formula, symmetry, theory, interband imaginary permittivity ε″ at 0.75 eV
FeAg5Ga2, Immm, ML-r²SCAN, 58